Estimated by a model fitted to DFT

We ran ML-estimated HSE06 on a complex of a Br atom occupying an O site and a Te_O substitution in α-Al2O3 (remark: shallow levels aren't counted) and found that its transition level above valence band (+1/-1) is 7.28 eV.
When Be substituting for Hf paired with an extra, interstitial Ni atom in polar orthorhombic HfO2 (Pca21) is calculated with ML-HSE06 (remark: shallow levels aren't counted), the transition level above valence band (0/-1) is 2.98 eV.
When the Ag-on-Si substitution next to C occupying one Si site in 4H-SiC (P63mc) is calculated with ML-HSE06 (remark: shallow levels aren't counted), the ε(0/-1) referenced to the valence band edge is 1.02 eV.
When the nearest-neighbour configuration of substitutional Br on the O site and the O_i defect in bixbyite In2O3 is calculated with surrogate HSE06 (remark: shallow levels aren't counted), the +1/-1 level relative to the VBM is 1.95 eV.
When a complex of the Na-on-Ge substitution and Ga on the Ge sublattice at nearest-neighbour separation in rutile GeO2 is calculated with ML-predicted HSE06 (remark: shallow levels aren't counted), the transition level above valence band (-3/-4) is 2.35 eV.
When the nearest-neighbour configuration of a vacant Si site and a single Pd atom replacing Si in silicon is calculated with ML-predicted HSE06 (remark: shallow levels aren't counted), the -1/-2 level relative to the VBM is 0.82 eV.
We ran ML-estimated HSE06 on a V_Hf vacancy next to interstitial Be in HfZrO4 (Pc) (an ordered alloy) (remark: shallow levels aren't counted) and found that its 0/-2 ionization level above the VBM is 1.46 eV.
When Mg on Sn's site next to interstitial N in cassiterite (SnO2) is calculated with ML-predicted HSE06 (remark: shallow levels aren't counted), the +2/+1 thermodynamic level (from VBM) is 0.17 eV.
We ran ML-predicted HSE06 on Ga at a site normally held by W next to the H interstitial in 2H-WSe2 (remark: shallow levels aren't counted) and found that its ε(0/-1) above the valence band maximum is 0.21 eV.
When the O_N-Sc_Si complex in β-Si3N4 is calculated with estimated HSE06 (remark: shallow levels aren't counted), the ε(-2/-4) above the valence band maximum is 5.72 eV.
We ran ML-predicted HSE06 on interstitial N beside a Mg_Ga substitution in β-Ga2O3 (remark: shallow levels aren't counted) and found that its 0/-1 ionization level above the VBM is 2.94 eV.
We ran surrogate HSE06 on Zn on Ge's site next to interstitial Fe in diamond-cubic Ge (Fd-3m) (remark: shallow levels aren't counted) and found that its transition level above valence band (0/-1) is 0.21 eV.
We ran ML-estimated HSE06 on As on the N site paired with Hf substituting for B in h-BN (remark: shallow levels aren't counted) and found that its transition level above valence band (0/-1) is 4.43 eV.
When the first-neighbour pair formed by one Ga atom in place of a host Sb atom and a single Al atom replacing Ga in zinc-blende GaSb is calculated with surrogate HSE06 (remark: shallow levels aren't counted), the transition level above valence band (-1/-2) is 0.31 eV.
We ran ML-estimated HSE06 on a complex of Zr in place of one Si atom and a Mn atom at an interstitial site in zircon-type HfSiO4 (remark: shallow levels aren't counted) and found that its +3/+2 thermodynamic level (from VBM) is 1.75 eV.
We ran surrogate HSE06 on the carbon vacancy beside a gallium atom occupying a carbon site in diamond (remark: shallow levels aren't counted) and found that its ε(+1/0) above the valence band maximum is 0.52 eV.